Machine-learned estimates follow: all values approximate what the named method would give, and none is a calculation or measurement. Some random noise has been added.

The best-site segregation energy that surrogate r2SCAN assigns to a single vanadium interstitial in the interfacial region of Rh2Ge/SiGe(001) (remark: an idealized interface) is -2.02 eV.
Within surrogate r2SCAN, the interface segregation energy (lowest-energy interface site minus semiconductor bulk site) for a single Sb atom replacing Si at the boundary between Si(110) and a film of Be (remark: an idealized interface) comes to -0.53 eV.
For one Ti atom in an interstitial position sitting between the PdGe film and the Ge(001) surface (remark: an idealized interface), the dopant segregation energy (positive if the dopant prefers the semiconductor interior to every interface site) at the surrogate r2SCAN level of theory is -2.4 eV.
With surrogate r2SCAN, the solute segregation energy (energy with the dopant at its preferred interface site less that with it in the semiconductor) for substitutional Be on the Si site at the interface of TaB2 on SiGe(110) (remark: an idealized interface) is -1.4 eV.
The surrogate r2SCAN functional places the interface segregation energy (referenced to the dopant inside the semiconductor, negative if the best interface site attracts it) for substitutional B at the Ge(110) face beneath a layer of Ni3Si (remark: an idealized interface) at about -0.44 eV.
The bulk-to-interface transfer energy (dopant energy at the best interface site minus that in the semiconductor) obtained with surrogate r2SCAN for PdSi on Ge(001) with the C interstitial at the interface (remark: an idealized interface) is about -2.54 eV.
Checked the surrogate r2SCAN interfacial segregation energy (energy at the preferred interface site, taking the semiconductor interior as zero) for one Al atom in place of a host Ge atom at the interface that Ge(110) forms with HfSi (FeB type) (remark: an idealized interface) and got -0.69 eV.
The surrogate r2SCAN value of the segregation energy for Te occupying one Si site at the boundary between Si(111) and a film of VN (rock salt) (remark: an idealized interface) is -1.2 eV.
For an interface between YPd3 (relaxed from COD 1522384) and Si(001) containing an extra Zn atom between lattice sites (remark: an idealized interface), the solute segregation energy (energy with the dopant at its preferred interface site less that with it in the semiconductor) at the surrogate r2SCAN level of theory is -1.8 eV.
Property: interface segregation energy (lowest-energy interface site minus semiconductor bulk site); system: Co at an interstitial site in the interfacial region of Zr2Ag/Si(001) (remark: an idealized interface); surrogate r2SCAN value: about -2.4 eV.
Based on surrogate r2SCAN, the best-site segregation energy (interface minus semiconductor interior) for an interstitial Cl atom at the interface between ScP (relaxed from COD 2310238) and Si(001) (remark: an idealized interface) is estimated at about -4.7 eV.
Checked the surrogate r2SCAN dopant segregation energy (best interface site relative to the semiconductor interior, negative if the interface is preferred) for the P_Si substitutional defect placed at the amorphous Ta0.6Si0.4O2.3-on-Si(001) interface (remark: an idealized interface; a learned potential made the glass) and got -0.4 eV.
For an extra Co atom between lattice sites at the interface of Si(001) with an overlayer of amorphous Al2Mg2O5 (remark: an idealized interface; a learned potential made the glass), the interfacial segregation energy (energy at the preferred interface site, taking the semiconductor interior as zero) expected from surrogate r2SCAN is -0.96 eV.
With the surrogate r2SCAN functional, the segregation energy (final minus initial energy as the dopant leaves the semiconductor interior for the best interface site) for one vanadium atom in an interstitial position placed at the VSi2-on-Si(110) interface (remark: an idealized interface) works out to -2.9 eV.
For reference, the surrogate r2SCAN segregation energy per dopant atom for Bi occupying one Ge site at the plane of contact between Y5Ge3 (Mn5Si3 type) and Ge(111) (remark: an idealized interface) is -1.2 eV.
Applied to one Ni atom in an interstitial position placed at the ZrVSi (relaxed from COD 9008332)-on-Si(001) interface (remark: an idealized interface), surrogate r2SCAN gives the segregation energy (energy change on moving the dopant from inside the semiconductor to its most stable interface site) as -1.1 eV.
The surrogate r2SCAN number for the dopant segregation energy (positive if the dopant prefers the semiconductor interior to every interface site) of one Be atom in place of a host Si atom at the boundary between SiGe(110) and a film of Tl (remark: an idealized interface) is about -0.9 eV.
